Surrogate-model predictions

At the ML-HSE06 level, the Ga_Ca-P_F complex in fluorite CaF2 (remark: shallow levels aren't counted) shows a -1/-3 level relative to the VBM of 8.53 eV.
At the ML-estimated HSE06 level, Bi on C's site next to interstitial Be in 4H-SiC (remark: shallow levels aren't counted) shows a ε(+3/+1) − E_V of 1.31 eV.
According to estimated HSE06, Si on O's site next to interstitial C in bixbyite Y2O3 (remark: shallow levels aren't counted) has a (+5/+4) level measured from the valence band maximum of 1.73 eV.
At the ML-HSE06 level, the Ti_Zr-Ti_Zr complex in monoclinic ZrO2 (P21/c) (remark: shallow levels aren't counted) shows a location of ε(+2/+1) above the valence band edge of 0.25 eV.
At the ML-HSE06 level, the Li_Hf-W_Hf complex in HfO2 (Pca21) (remark: shallow levels aren't counted) shows a ε(-1/-2) − E_V of 3.66 eV.
According to estimated HSE06, a complex of substitutional F on the O site and the C_i defect at nearest-neighbour separation in θ-Al2O3 (C2/m) (remark: shallow levels aren't counted) has a +1/0 thermodynamic level (from VBM) of 3.87 eV.
At the surrogate HSE06 level, Re at a site normally held by Hf adjacent to Si substituting for Hf in HfZrO4 (Pc) (an ordered alloy) (remark: shallow levels aren't counted) shows a ε(+3/+2) − E_V of 2.61 eV.
At the ML-HSE06 level, the Ga monovacancy with Ba on the Ga sublattice as its nearest neighbour in wurtzite GaN (remark: shallow levels aren't counted) shows a transition level above valence band (-2/-3) of 2.59 eV.